According to ML-r²SCAN, crystalline Os3Tc on amorphous Al2O3 with 2 O/nm² between them (remark: a learned potential made the glass; this method failed a lab check) has an effective gate work function φm,eff of 4.96 eV.
At the ML-r²SCAN level, crystalline Al3Zr on amorphous ZrO2 with 4.5 O/nm² between them (remark: a learned potential made the glass; this method failed a lab check) shows an effective gate work function φm,eff of 3.59 eV.
According to ML-r²SCAN, crystalline TiNiC2 on amorphous HfO2 (remark: a learned potential made the glass; this method failed a lab check) has an effective gate work function φm,eff of 4.46 eV.
According to ML-r²SCAN, a crystalline ZrTaC2 electrode on Al2O3 (remark: a learned potential made the glass; this method failed a lab check) has an effective gate work function φm,eff of 3.78 eV.
According to ML-r²SCAN, a RhTi electrode on SiO2 (remark: a learned potential made the glass; this method failed a lab check) has an effective gate work function φm,eff of 4.03 eV.
At the ML-r²SCAN level, a MgPt electrode on SiO2 (remark: a learned potential made the glass; this method failed a lab check) shows an effective gate work function φm,eff of 3.52 eV.
According to ML-r²SCAN, a PbPt electrode on HfO2 (remark: a learned potential made the glass; this method failed a lab check) has an effective gate work function φm,eff of 4.27 eV.
According to ML-r²SCAN, a crystalline Re3NbN4 electrode on ZrO2, with 7 interfacial O atoms per nm² (remark: a learned potential made the glass; this method failed a lab check) has an effective gate work function φm,eff of 5.17 eV.
According to ML-r²SCAN, Re3Os on amorphous Al2O3 (remark: a learned potential made the glass; this method failed a lab check) has an effective gate work function φm,eff of 4.38 eV.
According to ML-r²SCAN, a W3La electrode on HfSiO4 (remark: a learned potential made the glass; this method failed a lab check) has an effective gate work function φm,eff of 3.73 eV.
According to ML-r²SCAN, a CaIr electrode on HfSiO4 (remark: a learned potential made the glass; this method failed a lab check) has an effective gate work function φm,eff of 3.73 eV.
According to ML-r²SCAN, a largely disordered MoPt electrode on HfO2 (remark: a learned potential made the glass; this method failed a lab check) has an effective gate work function φm,eff of 4.39 eV.